According to ML-hybrid DFT (HSE06), a Pt vacancy (V<sub>Pt</sub>) in monoclinic Ti<sub>2</sub>Pt<sub>2</sub>BiP (space group No. 6) (remark: further charges may be stable) has a donor level (+/0) above E<sub>v</sub> of 0.59 eV.

At the ML-r²SCAN+rVV10 with HSE06 band edges level, a F atom occupying a Se lattice site (F<sub>Se</sub>) in orthorhombic SrAuScSe<sub>3</sub> (space group No. 63) (remark: further charges may be stable) shows a donor level (+/0) above E<sub>v</sub> of 1.14 eV.

At the ML-hybrid DFT (HSE06) level, a F atom occupying an O lattice site (F<sub>O</sub>) in trigonal Ni<sub>2</sub>(BO<sub>3</sub>)Cl (space group No. 150) (remark: further charges may be stable) shows a donor level (+/0) above E<sub>v</sub> of 3.58 eV.

At the ML-DD-RSH-CAM level, N vacancy in ScGa2N3 (space group Cmc21) (remark: further charges may be stable) shows a donor level (+/0) above E<sub>v</sub> of 3.16 eV.